Machine-learning estimates, not calculations

1. diamond-cubic Ge [Fd-3m], P on Ge's site next to Pd on Ge's site: ML-DFT-HSE06 (remark: shallow levels aren't counted) transition level ε(+/0) measured from the VBM 0.2 eV
2. zinc telluride ZnTe, interstitial As diffusion, q = -1: ML-DFT-HSE06 migration barrier 0.62 eV
3. baddeleyite (ZrO₂), F atom occupying an O lattice site neighboring Co in an interstitial position (F(O)–Coᵢ): ML-predicted DFT-HSE06 (remark: shallow levels aren't counted) transition level ε(-/2-) measured down from the CBM 0.07 eV
4. orthorhombic hafnium oxide HfO₂ [Pca2₁], v(Hf)-mediated Be(Hf) diffusion, polar orthorhombic, q = -6: ML-estimated DFT-r2SCAN migration barrier 1.82 eV